Estimates, from a fitted model

Columns: ML-estimated energy gap [electron-volts]; ML-estimated relative permittivity
P0.5I0.5O0.9 is 4.03 5.2
Zn3CuO4 is 2.44 9.3
EuMgCd3Te5 is 1.72 11.9
InKSnTe4 is 1.17 11.3
BaHgGeS4 is 3.12 11.8
ScN0.95O0.05 is 1.31 40.8
TiCoBi (F-43m, no. 216) is 0.76 33.1
BiHCl2 is 1.98 12.2
Sc0.2Zr0.8F3.5 is 7.90 8.2
Cu0.91Cd0.09O is 1.35 11.9
In4I3O4F is 2.46 10.6
Ca2AlO3F is 6.76 12.3
Lu0.53Er0.47VO4 is 3.64 10.9
Al0.7Ga0.3P is 2.44 10.1
K2SnI4Br2 is 1.66 9.3
Mg0.34Mn0.66SiP2 is 1.44 14.4
K6Ta1.72Nb2.28S22 is 1.94 9.4
Yb0.25Tm0.75AgO2 (I41/amd, no. 141) is 3.34 12.8
LiTa0.9Nb0.1O3 (R3c) is 4.33 45.6
Cr(NO3)3 is 3.22 4.35
BiAs3(BaO4)3 is 3.57 13.2
Ni3MgO4 is 3.85 10.4
K3Ta2BS11 is 2.31 9.2
K3P0.1Sb0.9Se3 is 2.24 8.1
Sm2CdTe4 is 1.11 15.1
Sr2HN is 1.88 15.6
Cs2AgBiBr5.3I0.7 is 2.23 12.9
Ca2ZnTeO6 is 4.27 14.8
Cu2TeSe3 is 0.73 15.3
KNa2P is 1.37 14.1
SnBi0.05Sb1.95Te4 is 0.33 330
AsRuO is 1.38 21.5